These calculated values have been blurred a little, so none is exact

approximate HSE06 run on monoclinic HfO2 [P21/c], Lu on Hf's site next to interstitial F (remark: Lu_Hf–F_i(0) can rearrange into a lower defect; the host may rearrange around Lu_Hf–F_i(0); the host may rearrange around Lu_Hf–F_i(-1); Lu_Hf–F_i can rearrange into a lower defect) finished: transition level above valence band (0/-1) = 0.8 eV
approximate HSE06 run on α-Al2O3, Ca at a site normally held by Al directly beside the Ti_Al substitutional defect finished: -1/-2 thermodynamic level (from VBM) = 7.1 eV
approximate HSE06 run on HfZrO4 [Pc], Sc on Hf's site next to Y on Hf's site, an ordered alloy (remark: the host may rearrange around Sc_Hf–Y_Hf(+2); the host may rearrange around Sc_Hf–Y_Hf(+1)) finished: position of the +2/+1 level above the VBM = 0.72 eV